Properties predicted by machine learning for real and hypothetical materials

ML-hybrid DFT (HSE06) predicts that triclinic Ti5Hf6CoCa4O27F in P1 has a predicted bandgap of 4.17 eV.
ML-DFT (r2SCAN) predicts that a dilute Mn impurity in hexagonal calcium metal in P63/mmc has an enthalpy of solution from the pure element of 0.71 eV.
ML-DFT (r2SCAN) gives the interchange of one In atom and one Rh atom in tetragonal InRh3 in I4/mmm (charge: 0) a ΔE for site exchange of a nearby atom pair of 1.03 eV.
ML-r2SCAN+rVV10 with HSE06 band edges gives R-3 ZnPdF6(0001) on P42/mnm MnO2(110) a valence band step from MnO2 to ZnPdF6 of -1.40 eV.
ML-DFT (r2SCAN) predicts that triclinic K2Na2MgH12IrRh in P-1 has an effective mass of electrons of 0.81 m_e.
ML-DFT (r2SCAN) gives the (100) surface of Cu in Im-3m a surface formation energy of 1.76 J m-2.
ML-hybrid DFT (HSE06) predicts that the In vacancy (V_{In}) in monoclinic Zr2In2MnSe6 in C2/m (remark: further charges may be stable) has a trap level E_t − E_v (0/1-) of 0.00 eV.
ML-DFT (r2SCAN) predicts that orthorhombic Y2ZnNi8 in Immm has a plasma energy ħω_p of 2.99 eV.
ML-r2SCAN+rVV10 with HSE06 band edges gives P63mc ZnO(11-20) on Fddd BaAu2P4(001) a valence band step from BaAu2P4 to ZnO of -2.10 eV.
ML-r2SCAN with HSE06 band edges gives Al on Ga's site in Zn3GaAlS6 in R3 (remark: further charges may be stable) a trap level E_t − E_v (1+/0) of 0.11 eV.
ML-HSE06 + spin-orbit coupling gives a Zn0.1875Cd0.8125S0.9375Se0.0625/AlxGa1−xSb (x = 0.0625) heterostructure, coherently strained to (110)-oriented InP (remark: this method failed a lab check) a valence band step from Al0.0625Ga0.9375Sb to Zn0.1875Cd0.8125S0.9375Se0.0625 of -2.16 eV.
ML-DFT (r2SCAN) gives amorphous titanium hafnium aluminum strontium oxide (Ti0.37Hf0.29Al0.26Sr0.08O1.79) (remark: a learned potential made the glass) a static relative permittivity of 17.9.
ML-evGW0 gives rhombohedral HfY3Na3S8 in R-3m a predicted bandgap of 3.77 eV.
ML-DFT (r2SCAN) predicts that tetragonal NiTiCa2 in P4/mmm has a bulk modulus of 38.5 GPa.
ML-DFT (r2SCAN) gives HoCu2Co2 in I4/mmm a ΔH_f of -0.11 eV per atom.
ML-r2SCAN, quasi-harmonic to first order predicts that cubic Pd2Ga3InSc6Y in Fm-3m has an average linear CTE at room temperature (r2SCAN) of 13.2 10⁻⁶/K.